Estimates for ideal, clean interfaces

K2Pt (110) with an InGaSb2 (100) [zincblende (110)] overlayer by ML-predicted r2SCAN+rVV10 → work of separation W_sep 0.81 J m⁻²
SrSn (111) with a cubic TaN (100) overlayer by ML-predicted r2SCAN+rVV10 → work of separation W_sep 1.13 J m⁻²
PdCu3 (110) with a Ni3P (110) overlayer by ML-predicted r2SCAN+rVV10 → work of separation W_sep 2.87 J m⁻²
Cu (100) with a LaSn3 (100) overlayer by ML-predicted r2SCAN+rVV10 → work of separation W_sep 2.25 J m⁻²
Bi2TeO5 (100) with a Co2FeAl (100) overlayer by ML-predicted r2SCAN+rVV10 (remark: this method failed a lab check: work of separation) → work of separation W_sep 1.48 J m⁻²
InSe (0001) (P63/mmc) with a Pt2Si (100) overlayer by ML-predicted r2SCAN+rVV10 (remark: this method failed a lab check: work of separation) → work of separation W_sep 0.55 J m⁻²
Ru7B3 (11-20) with an Ag (110) overlayer by ML-predicted r2SCAN+rVV10 → work of separation W_sep 2.78 J m⁻²
P4/mmm TaRu(111) on P63mc GaN(11-20) by ML-predicted r2SCAN+rVV10 (remark: this method failed a lab check: work of separation) → work of separation W_sep 3.67 J m⁻²
P-3m1 Ni2In3(01-11) on R-3m Ti8C5(01-12) by ML-predicted r2SCAN+rVV10 → work of separation W_sep 2.9 J m⁻²
CdZnTe2 (100) [zincblende (110)] with a TmIn3 (100) overlayer by ML-predicted r2SCAN+rVV10 (remark: this method failed a lab check: work of separation) → work of separation W_sep 0.95 J m⁻²
I4/m Ti5Se4(100) on P21/m MoTe2(001) by ML-predicted r2SCAN+rVV10 → work of separation W_sep 0.38 J m⁻²
Fm-3m LaSb(100) on Pm-3n W(100) by ML-predicted r2SCAN+rVV10 → work of separation W_sep 2.44 J m⁻²
NaI (110) with a Pb (110) overlayer by ML-predicted r2SCAN+rVV10 (remark: this method failed a lab check: work of separation) → work of separation W_sep 0.27 J m⁻²
SnSe (100) (Pnma) with a GaPO4 (0001) overlayer by ML-predicted r2SCAN+rVV10 → work of separation W_sep 0.99 J m⁻²
Fm-3m ThN(111) on Fm-3m PtSn2(110) by ML-predicted r2SCAN+rVV10 → work of separation W_sep 2.67 J m⁻²
Ca (111) with a Zr2Ni (110) overlayer by ML-predicted r2SCAN+rVV10 → work of separation W_sep 2.01 J m⁻²
TaN-terminated TaN (0001) (ε-TaN structure) covered by Mg (0001) by ML-predicted r2SCAN+rVV10 (remark: this method has passed no lab check, and failed one on pairs that react) → work of separation W_sep 2.8 J m⁻²
Fm-3m ErAs(100) on Fm-3m LaSb(100) by ML-predicted r2SCAN+rVV10 → work of separation W_sep 0.88 J m⁻²
ZrSi2 (021) with a ZrRu (100) overlayer by ML-predicted r2SCAN+rVV10 → work of separation W_sep 4.25 J m⁻²
Ce(001) on LaGaO3(100) (orthorhombic perovskite structure) by ML-predicted r2SCAN+rVV10 (remark: this method failed a lab check: a work of adhesion's change between two substrates) → work of separation W_sep 2.65 J m⁻²
P4/mmm CoPt(101) on Fd-3m LaRh2(111) by ML-predicted r2SCAN+rVV10 → work of separation W_sep 3.22 J m⁻²
ZrIr3 (111) with an YH2 (111) overlayer by ML-predicted r2SCAN+rVV10 → work of separation W_sep 2.79 J m⁻²
Na (100) with a ScRh3 (110) overlayer by ML-predicted r2SCAN+rVV10 → work of separation W_sep 1.63 J m⁻²
Pna21 BiInO3(010) on P-43n Ag3PO4(110) by ML-predicted r2SCAN+rVV10 → work of separation W_sep 1.05 J m⁻²
TiGa3 (112) with an Ir2Si (010) overlayer by ML-predicted r2SCAN+rVV10 → work of separation W_sep 3.87 J m⁻²
Ta2GaC (0001) with an Os (0001) overlayer by ML-predicted r2SCAN+rVV10 → work of separation W_sep 6.14 J m⁻²
ErAuSn (110) with a NbB2 (10-11) overlayer by ML-predicted r2SCAN+rVV10 (remark: this method failed a lab check: work of separation) → work of separation W_sep 2.29 J m⁻²
I41/amd HfSiO4(101) on I-42d AgGaS2(110) by ML-predicted r2SCAN+rVV10 → work of separation W_sep 0.88 J m⁻²
Nb3Au (100) with a PdTe2 (0001) overlayer by ML-predicted r2SCAN+rVV10 → work of separation W_sep 2.77 J m⁻²
Ag2SiS3 (001) with a Ca (110) overlayer by ML-predicted r2SCAN+rVV10 (remark: this method failed a lab check: work of separation) → work of separation W_sep 1.9 J m⁻²
Pnma Cr3C(010) on P42/mnm Ti2N(111) by ML-predicted r2SCAN+rVV10 → work of separation W_sep 4.94 J m⁻²
MoO3 (100) with a ScPt (110) overlayer by ML-predicted r2SCAN+rVV10 (remark: this method failed a lab check: work of separation) → work of separation W_sep 2.43 J m⁻²